Learned estimates of DFT results for materials that may not exist (not calculations).

Hf4Sc4Ta3Sb3 in No. 166 was studied in ML-DFT-r2SCAN, where its unscreened free-carrier plasma energy ħω_p equals 2.50 eV.